Task: estimate the ML-r²SCAN+rVV10 result for ML PtS$_{2}$ contacted by CuZn (110).
Answer: unrelaxed work of separation 1.0 J/m²

Q: What does ML-r²SCAN+rVV10 give for ML SnSe$_{2}$ contacted by Au (111)?
A: The unrelaxed work of separation is 0.8 J/m².

Q: What does ML-r²SCAN+rVV10 give for ML SnSe$_{2}$ contacted by TaSe$_{2}$?
A: The unrelaxed work of separation is 0.2 J/m².

Q: What does ML-r²SCAN+rVV10 give for ML Bi$_{2}$Te$_{3}$ contacted by Au (110)?
A: The unrelaxed work of separation is 0.9 J/m².

Q: What does ML-r²SCAN+rVV10 give for ML PtTe$_{2}$ contacted by TiSe$_{2}$?
A: The unrelaxed work of separation is 0.3 J/m².

Task: estimate the ML-r²SCAN+rVV10 result for ML ZrS$_{3}$ contacted by TiSe$_{2}$.
Answer: unrelaxed work of separation 0.3 J/m²

Q: What does ML-r²SCAN+rVV10 give for ML MoTe$_{2}$ contacted by Tl (0001)?
A: The unrelaxed work of separation is 0.5 J/m².

Q: What does ML-r²SCAN+rVV10 give for ML α-In$_{2}$Se$_{3}$ (tetrahedral In down) contacted by Td-MoTe$_{2}$?
A: The unrelaxed work of separation is 0.2 J/m².

Q: What does ML-r²SCAN+rVV10 give for ML PtSe$_{2}$ contacted by Nb$_{2}$CS$_{2}$?
A: The unrelaxed work of separation is 0.3 J/m².

Task: estimate the ML-r²SCAN+rVV10 result for ML h-BN contacted by IrO$_{2}$ (110).
Answer: unrelaxed work of separation 0.7 J/m²

Q: What does ML-r²SCAN+rVV10 give for monolayer GaS on Mo(111)?
A: The unrelaxed work of separation is 2.6 J/m².

Q: What does ML-r²SCAN+rVV10 give for ML HfSe$_{2}$ contacted by Ti (0001)?
A: The unrelaxed work of separation is 2.3 J/m².

Q: What does ML-r²SCAN+rVV10 give for ML phosphorene contacted by VN (100)?
A: The unrelaxed work of separation is 0.8 J/m².

Q: What does ML-r²SCAN+rVV10 give for ML Sb$_{2}$Te$_{3}$ contacted by TiSe$_{2}$?
A: The unrelaxed work of separation is 0.3 J/m².

Task: estimate the ML-r²SCAN+rVV10 result for monolayer TiS3 on TaS2.
Answer: unrelaxed work of separation 0.3 J/m²

Q: What does ML-r²SCAN+rVV10 give for ML arsenene contacted by Tl (0001)?
A: The unrelaxed work of separation is 0.5 J/m².

Task: estimate the ML-r²SCAN+rVV10 result for ML PdS$_{2}$ contacted by Ga (010).
Answer: unrelaxed work of separation 1.3 J/m²

Task: estimate the ML-r²SCAN+rVV10 result for ML ZrSe$_{2}$ contacted by Cu$_{3}$Au (111).
Answer: unrelaxed work of separation 0.9 J/m²

Task: estimate the ML-r²SCAN+rVV10 result for ML PtS$_{2}$ contacted by Cr (110).
Answer: unrelaxed work of separation 2.6 J/m²

Task: estimate the ML-r²SCAN+rVV10 result for ML GeSe contacted by Sb (01$\bar{1}$2).
Answer: unrelaxed work of separation 0.4 J/m²

Task: estimate the ML-r²SCAN+rVV10 result for ML PdS$_{2}$ contacted by MoSi$_{2}$ (110).
Answer: unrelaxed work of separation 1.6 J/m²

Q: What does ML-r²SCAN+rVV10 give for ML SnO contacted by Ti$_{2}$CCl$_{2}$?
A: The unrelaxed work of separation is 0.2 J/m².

Task: estimate the ML-r²SCAN+rVV10 result for monolayer HfSe2 on Bi(0001).
Answer: unrelaxed work of separation 0.3 J/m²

Task: estimate the ML-r²SCAN+rVV10 result for ML ZrSe$_{3}$ contacted by Ti (0001).
Answer: unrelaxed work of separation 5.0 J/m²

Task: estimate the ML-r²SCAN+rVV10 result for monolayer h-BN on Y(10-10).
Answer: unrelaxed work of separation 0.8 J/m²

Q: What does ML-r²SCAN+rVV10 give for ML Bi$_{2}$Te$_{3}$ contacted by Td-MoTe$_{2}$?
A: The unrelaxed work of separation is 0.3 J/m².

Q: What does ML-r²SCAN+rVV10 give for ML PdSe$_{2}$ contacted by TaS$_{2}$?
A: The unrelaxed work of separation is 0.3 J/m².

Q: What does ML-r²SCAN+rVV10 give for ML Bi$_{2}$Te$_{3}$ contacted by Ti (10$\bar{1}$1)?
A: The unrelaxed work of separation is 4.1 J/m².

Task: estimate the ML-r²SCAN+rVV10 result for ML PtTe$_{2}$ contacted by NiAl (110).
Answer: unrelaxed work of separation 1.1 J/m²

Q: What does ML-r²SCAN+rVV10 give for monolayer α-In2Se3 (octahedral In down) on Ru(10-10)?
A: The unrelaxed work of separation is 4.0 J/m².

Task: estimate the ML-r²SCAN+rVV10 result for ML GaSe contacted by Pt$_{3}$Sn (111).
Answer: unrelaxed work of separation 0.6 J/m²